Rough figures, taken from calculations and perturbed at random.

The value we adopt for the approximate r²SCAN+rVV10 with HSE06 band edges band offset CBM(ZrNCl) − CBM(MoSi2N4) of 1L-ZrNCl/1L-MoSi2N4 is about -1.08 eV.
For crystalline Ru3Cu on top of a-HfSiO4, interfacial oxygen 7 nm⁻² (remark: a learned potential made the glass), the work per unit area to separate the interface without relaxation expected from approximate DFT-r2SCAN is about 1.47 J/m2.
For C_i migration in orthorhombic nickel monosilicide, we find the approximate DFT-r2SCAN E_m along [1 0 0] to be about 1.51 eV.
The approximate DFT-r2SCAN result for the (2+/+) CTL above the VBM of a defect pair of a hafnium-on-aluminum substitution and a fluorine-on-oxygen substitution in corundum (alumina) is 5.3 eV.
When the S dopant occupying Si site 2 in layer 4 of an amorphous Ti0.50(Si,Ge)0.50 contact to Si0.5Ge0.5 (2 Ge and 2 Si nearest neighbors, sample 13) is treated with approximate HSE06 + SOC, the bulk-to-site segregation energy is about -1.67 eV.
